Properties predicted by machine learning for known or invented materials:

ML-DFT (r2SCAN) predicts that BeAl₂SiO₆ (#141) has a mh* of 2.39 m_0.
ML-DFT (r2SCAN) predicts that CaPtSiO5 (P212121) has a mh* of 2.99 m_0.
ML-r2SCAN+rVV10 predicts that Fm-3m Pd(111) on Pm-3m FeCo(110) (remark: this method failed a lab check) has an ideal work of separation (W_sep) of 4.62 J m⁻².
ML-r2SCAN+rVV10 gives BaPd₂As(112) (#141) a surface energy per unit area of 0.87 J m⁻².